Surrogate-model predictions

ML-r²SCAN+rVV10 predicts that P63/mmc Tm(0001) on Fm-3m Rb2PtCl6(111) (remark: this method failed a lab check: work of separation) has a work of separation of 2.27 J/m2.
ML-r²SCAN+rVV10 predicts that R-3m Bi(0001) on I4/mmm NbPd3(001) has a work of separation of 1.5 J/m2.
ML-r²SCAN+rVV10 predicts that an orthorhombic SrTa$_{2}$O$_{6}$(001)/cubic GaAs(110) stack has a work of separation of 0.56 J/m2.
ML-r²SCAN+rVV10 predicts that a rhombohedral CuAlO$_{2}$(01$\bar{1}$2)/monoclinic TlAsS$_{2}$(001) stack has a work of separation of 0.53 J/m2.
ML-r²SCAN+rVV10 gives P6/mmm YCu5(10-10) on I-42d SiO2(001) (remark: this method failed a lab check: work of separation) a work of separation of 2.71 J/m2.
ML-r²SCAN+rVV10 gives a tetragonal SnO$_{2}$(110)/cubic Ca$_{3}$BiN(110) stack a work of separation of 1.78 J/m2.
ML-r²SCAN+rVV10 gives a trigonal HfS$_{2}$(0001)/6H SiC(0001)A stack a work of separation of 0.9 J/m2.
ML-r²SCAN+rVV10 gives an orthorhombic Cu$_{2}$MgSiSe$_{4}$(110)/monoclinic HgCdO$_{2}$(100) stack a work of separation of 0.76 J/m2.
ML-r²SCAN+rVV10 gives an orthorhombic Ba$_{2}$ZnAs$_{2}$(110)/monoclinic BiO$_{2}$(111) stack a work of separation of 1.69 J/m2.
ML-r²SCAN+rVV10 predicts that Pm-3n Nb3Te(100) on I4/mmm TiGa3(001) has a work of separation of 3.31 J/m2.
ML-r²SCAN+rVV10 predicts that a hexagonal Ti$_{3}$AlC$_{2}$(0001)/tetragonal FePt(101) stack has a work of separation of 4.69 J/m2.
ML-r²SCAN+rVV10 predicts that a cubic Mo$_{3}$Si(110)/cubic Ge(110) stack (remark: this method failed a lab check: work of separation) has a work of separation of 3.92 J/m2.
ML-r²SCAN+rVV10 gives a cubic Au(111)/cubic Ag(100) stack a work of separation of 2.27 J/m2.
ML-r²SCAN+rVV10 predicts that a cubic LaMg$_{2}$(110)/cubic HfO$_{2}$(111) stack (remark: this method failed a lab check: work of separation) has a work of separation of 1.34 J/m2.
ML-r²SCAN+rVV10 gives Fd-3m LaNi2(111) on R-3m B6O(10-11) (remark: this method failed a lab check: work of separation) a work of separation of 3.88 J/m2.
ML-r²SCAN+rVV10 gives a tetragonal NbAs(001)/cubic CaS(100) stack (remark: this method failed a lab check: work of separation) a work of separation of 0.97 J/m2.
ML-r²SCAN+rVV10 gives a cubic LiZn(110)/tetragonal SrGa$_{4}$(112) stack a work of separation of 1.63 J/m2.
ML-r²SCAN+rVV10 gives Pm-3m NdCd(111) on P63/mmc ZrNi3(0001) a work of separation of 3.15 J/m2.
ML-r²SCAN+rVV10 gives a hexagonal Ti(10$\bar{1}$1)/orthorhombic Ga(111) stack a work of separation of 3.51 J/m2.
ML-r²SCAN+rVV10 gives a tetragonal Hf$_{3}$Te$_{2}$(001)/orthorhombic CoB(110) stack a work of separation of 0.89 J/m2.
ML-r²SCAN+rVV10 predicts that a hexagonal LaGa$_{2}$(0001)/monoclinic Pt$_{3}$Si(11$\bar{1}$) stack has a work of separation of 3.52 J/m2.
ML-r²SCAN+rVV10 predicts that P63/mcm Zr5Si3(10-10) on I4/mmm Ba2SnO4(001) (remark: this method failed a lab check: work of separation) has a work of separation of 1.78 J/m2.
ML-r²SCAN+rVV10 predicts that a hexagonal Pt$_{2}$Si$_{3}$(0001)/rhombohedral CrCl$_{3}$(0001) stack (remark: this method failed a lab check: work of separation) has a work of separation of 0.34 J/m2.
ML-r²SCAN+rVV10 gives a cubic HfRu(110)/orthorhombic Pd$_{3}$Te$_{2}$(010) stack a work of separation of 3.05 J/m2.